These notes report only estimates from a machine-learned model of what the named methods would give, not calculations or measurements. Some random noise has been added.

ML-estimated r2SCAN puts the interfacial work of separation for the Ni(111)/N-terminated ε-Fe2N-structured Ta₂N(112̄1) boundary decorated with 2.9 atoms/nm² of N (remark: not checked against measurements) at about 2.4 J m-2.
The table lists the ML-estimated r2SCAN relaxed work of adhesion for an overlayer of Cd(0001) on scheelite-structured BaWO₄(001) with 11.1 atoms of H per square nanometre at the buried interface (remark: not checked against measurements) as about 0.1 J m-2.
The ML-estimated r2SCAN work of separation after relaxation for Fe2P-structured Pd₂Si(101̄1) covered first with H at a dose of 4.7e14 cm^-2 and then with Mo(110) (remark: not checked against measurements) is 2.4 J m-2.
If you need the relaxed work of adhesion for an overlayer of Ti(0001) on VSi-terminated A15-structured V₃Si(001) with Cl at an areal density of 3.7 nm^-2 at the buried interface (remark: this method has passed no lab check, and failed one on pairs that react), ML-estimated r2SCAN+rVV10 gives 2.5 J m-2.
The short answer is that the ML-estimated r2SCAN interfacial work of separation (both surfaces relaxed, impurity retained by the one that binds it more strongly) for a layer of Pb(111) on a substrate of B-terminated aluminium diboride-structured TaB₂(0001) with B at 1.43 monolayer coverage sandwiched between them (remark: not checked against measurements) is about 1.0 J m-2.
[ML-estimated r2SCAN] The interfacial work of separation for Ir(111) deposited over S at a dose of 3.1e14 cm^-2 on rock salt-structured KCl(001) (remark: not checked against measurements) is about 0.1 J m-2.
Based on ML-estimated r2SCAN+rVV10, the relaxed film-substrate work of separation for the interface between Pt(111) and O-terminated delafossite-structured PtCoO₂(0001) containing Cr at an areal density of 4.2 nm^-2 (remark: this method has passed no lab check, and failed one on pairs that react) is estimated at 2.4 J m-2.
The impurity-modified work of separation for Cu(111) on B-terminated CuAl2-structured Mo₂B(001) with Cl at 12.3 atoms per nm² between them (remark: this method has passed no lab check, and failed one on pairs that react), according to ML-estimated r2SCAN+rVV10, is 1.5 J m-2.
With the ML-estimated r2SCAN+rVV10 functional, the relaxed work of separation for lithium niobate-structured LiTaO₃(101̄0) covered first with 0.50 ML of S and then with Cr(110) (remark: this method failed a lab check: a work of adhesion's change between two substrates) works out to 0.29 J m-2.
Going by ML-estimated r2SCAN+rVV10, the relaxed work of separation for Pt(001)/monoclinic tungsten trioxide-structured WO₃(001) with S impurities at 1.0e15 cm⁻² between film and substrate (remark: this method failed a lab check: a work of adhesion's change between two substrates) should be about 0.29 J m-2.
For a layer of Cd(0001) on a substrate of ZrO₂(111) (baddeleyite type) with an amount of O equivalent to 3/4 ML sandwiched between them (remark: not checked against measurements), we find the ML-estimated r2SCAN relaxed interfacial work of separation to be about 0.6 J m-2.
Our ML-estimated r2SCAN estimate of the relaxed film-substrate work of separation for TiN(001) bonded to CrB-structured VB(111) with F at a coverage of 0.12 ML in between (remark: not checked against measurements) is 0.78 J m-2.
Here the work of separation after relaxation for the interface between Sn(100) and W-terminated CuAl2-structured W₂B(001) containing 7.0 atoms of Zr per square nanometre (remark: this method has passed no lab check, and failed one on pairs that react) is given by ML-estimated r2SCAN+rVV10 as about 3.0 J m-2.
For the Na(110)/ZrO₂(101) (tetragonal zirconia type) junction incorporating H at a coverage of 2/3 ML (remark: this method failed a lab check: a work of adhesion's change between two substrates), the relaxed separation work (lower of the values for leaving the impurity on the film or on the substrate) at the ML-estimated r2SCAN+rVV10 level of theory is about 0.83 J m-2.
The ML-estimated r2SCAN value of the relaxed interfacial work of separation for the Cu(111)-on-anti-CdI2-structured Ta₂C(011̄2) interface carrying Cl at an areal density of 4.4 nm^-2 (remark: not checked against measurements) is 0.96 J m-2.
Q: What is the ML-estimated r2SCAN+rVV10 relaxed film-substrate work of separation for a layer of Bi(0001) on a substrate of Al₂O₃(0001) (corundum type) with 8.8 atoms/nm² of H sandwiched between them (remark: this method failed a lab check: a work of adhesion's change between two substrates)? A: 0.5 J m-2.
[ML-estimated r2SCAN] The relaxed work of separation for Mg(0001) on HfO₂(1̄11) (baddeleyite type) with N at a coverage of 0.40 ML between them (remark: not checked against measurements) is 1.62 J m-2.
